Estimates for ideal, clean interfaces

estimated r2SCAN+rVV10 run on FeAl6 (001) on RuB2 (100) finished: work of separation = 3.4 J/m²